# Values estimated by a neural network (not calculations)

When Si3Ga4Al (#166) is calculated with ML-r2SCAN meta-GGA, the Drude plasma frequency is 6.1 eV.
When P on S's site in Lu5GaS9 (P-1) (in the growth that favours it most) is calculated with ML-r2SCAN with HSE06 band edges (remark: further charges may be stable), the formation energy for EF in the middle of the band gap is 1.9 eV.
When Si0.51Al0.49O0.933N0.548 glass is calculated with ML-r2SCAN with HSE06's shift (remark: a learned potential made the glass; this method failed a lab check), the estimated Tauc optical gap is 5.3 eV.
We ran ML-r2SCAN meta-GGA on HfNbC2 (#194) and found that its estimated band gap is 0.0 eV.